Estimated by a model fitted to DFT

ML-r2SCAN+rVV10 gives a film of HoS (100) (Fm-3m) on HfMo2 (111) (Fd-3m) a work of separation of 2.52 J/m².

ML-r2SCAN+rVV10 gives a film of NbP (103) (I4_1md) on RbDyO2 (10-14) (R-3m) (remark: this method failed a lab check: work of separation) a work of separation of 1.01 J/m².

ML-r2SCAN+rVV10 predicts that a film of Sb2Te (0001) (P-3m1) on BaCu2O2 (100) (I4_1/amd) (remark: this method failed a lab check: work of separation) has a work of separation of 0.55 J/m².

ML-r2SCAN+rVV10 gives a film of Y2C3 (110) (I-43d) on Co2FeAl (110) (Fm-3m) a work of separation of 2.77 J/m².

ML-r2SCAN+rVV10 gives I-42m V3S(100) on Fm-3m PtSn2(110) a work of separation of 2.28 J/m².

ML-r2SCAN+rVV10 predicts that a film of Ti4O5 (101) (I4/m) on Zr2InN (10-10) (P6_3/mmc) has a work of separation of 1.94 J/m².

ML-r2SCAN+rVV10 predicts that a film of CuI (110) (F-43m) on Sr3SiO (100) (Pnma) has a work of separation of 0.64 J/m².

ML-r2SCAN+rVV10 gives P6/mmm YSi2(10-11) on Fm-3m SrO(100) (remark: this method failed a lab check: work of separation) a work of separation of 0.73 J/m².

ML-r2SCAN+rVV10 predicts that a film of Cr (110) (Im-3m) on CuGaSe2 (101) (I-42d) (remark: this method failed a lab check: work of separation) has a work of separation of 2.05 J/m².

ML-r2SCAN+rVV10 gives P63/mmc Sm(0001) on I4/mcm Ni2B(110) a work of separation of 3.93 J/m².

ML-r2SCAN+rVV10 gives a film of Hf5Al3N (10-10) (P6_3/mcm) on Pd4Se (100) (P-42_1c) a work of separation of 4.77 J/m².

ML-r2SCAN+rVV10 gives a film of Pd2Si (0001) (P-62m) on Zr2InN (0001) (P6_3/mmc) a work of separation of 4.36 J/m².

ML-r2SCAN+rVV10 predicts that a film of Th3P4 (110) (I-43d) on Ag2SO4 (111) (Fddd) has a work of separation of 1.99 J/m².

ML-r2SCAN+rVV10 gives a film of NbAs (101) (I4_1md) on AcH2 (111) (Fm-3m) a work of separation of 2.1 J/m².

ML-r2SCAN+rVV10 gives a film of LaCuO3 (11-20) (R-3c) on Hf5Ge3 (10-10) (P6_3/mcm) a work of separation of 6.35 J/m².

ML-r2SCAN+rVV10 predicts that a film of Ni3P (110) (I-4) on LuNiSb (110) (F-43m) (remark: this method failed a lab check: work of separation) has a work of separation of 2.4 J/m².

ML-r2SCAN+rVV10 gives a film of HfB2 (0001) (P6/mmm) on Cr5B3 (101) (I4/mcm) a work of separation of 5.84 J/m².

ML-r2SCAN+rVV10 gives Pnma IrGe(001) on P-6m2 MoC(10-10) a work of separation of 3.2 J/m².

ML-r2SCAN+rVV10 gives a film of NiS (10-11) (R3m) on Mn2Au (110) (I4/mmm) a work of separation of 2.06 J/m².

ML-r2SCAN+rVV10 gives Pbam Ru5Si3(110) on Fm-3m HoS(100) a work of separation of 2.62 J/m².

ML-r2SCAN+rVV10 gives a film of HoRh (110) (Pm-3m) on Na (100) (Im-3m) a work of separation of 0.96 J/m².

ML-r2SCAN+rVV10 gives a film of RuB2 (110) (Pmmn) on BP (110) (F-43m) (remark: this method failed a lab check: work of separation) a work of separation of 2.69 J/m².

ML-r2SCAN+rVV10 predicts that a film of GdVO4 (110) (I4_1/amd) on MgSiN2 (100) (Pna2_1) has a work of separation of 1.46 J/m².

ML-r2SCAN+rVV10 predicts that a film of Ti2InN (0001) (P6_3/mmc) on MoSi2 (001) (I4/mmm) has a work of separation of 4.54 J/m².

ML-r2SCAN+rVV10 gives F-43m GaAs(111)B on P-3m1 MgBe2N2(0001) a work of separation of 0.63 J/m².

ML-r2SCAN+rVV10 predicts that a film of TiN (100) (Fm-3m) on Pd2Si (10-10) (P-62m) has a work of separation of 1.95 J/m².

ML-r2SCAN+rVV10 predicts that a film of Cu2GeTe3 (101) (Imm2) on RbHoSe2 (0001) (R-3m) (remark: this method failed a lab check: work of separation) has a work of separation of 0.27 J/m².

ML-r2SCAN+rVV10 predicts that I4/mcm CuAl2(110) on P21/c MoO2(10-1) has a work of separation of 2.59 J/m².

ML-r2SCAN+rVV10 gives a film of YAg (111) (Pm-3m) on In2Ge2O7 (110) (C2/m) (remark: this method failed a lab check: work of separation) a work of separation of 2.66 J/m².

ML-r2SCAN+rVV10 gives a film of W2C (010) (Pbcn) on CaMoO4 (101) (I4_1/a) (remark: this method failed a lab check: work of separation) a work of separation of 1.47 J/m².

ML-r2SCAN+rVV10 predicts that Pm-3m SrTiO3(110) on Fm-3m LiCl(100) has a work of separation of 0.64 J/m².

ML-r2SCAN+rVV10 predicts that a film of TaB2 (0001) (P6/mmm) on Co2B (101) (I4/mcm) has a work of separation of 5.31 J/m².